Approximate values from a learned model for possibly hypothetical materials (not first-principles results)

Within ML-r2SCAN+rVV10, KRbB2Br8 in P1 is found to have an enthalpy of formation of -1.07 eV per atom.

AlInNiTe4 in I-4 was studied in ML-r2SCAN+rVV10 (remark: without LO-TO splitting), where its highest Γ-point phonon frequency equals 320 cm-1.

Within ML-r²SCAN, Ni6WNb in P-6m2 is found to have an elastic shear modulus of 100 GPa.

Within an ML model of a dielectric-dependent hybrid + SOC, the β-AlGaO3/β-(InxGa1−x)2O3 (x = 0.125) heterojunction, coherently strained to (010)-oriented β-Al1.5Ga0.5O3 (remark: this method failed a lab check) is found to have a valence-band edge of β-AlGaO3 above that of β-In0.25Ga1.75O3 of -0.04 eV.

amorphous Ta36Si33Al17Sc14 oxide was studied in ML-HSE06 (remark: a learned potential made the glass), where its estimated E_gap (incl. tail states) equals 5.05 eV.

AlBeZr(10-12) in P-6m2 was studied in ML-r2SCAN+rVV10, where its work function φ equals 4.06 eV.

A dilute solid solution of aluminum in titanium in P63/mmc was studied in ML-r²SCAN, where its E_sol relative to the pure solute element equals -1.01 eV.

Os(0001) on CaMoO4(112) (scheelite structure) was studied in ML-r2SCAN+rVV10 (remark: this method failed a lab check), where its work of separation W_sep equals 0.99 J m-2.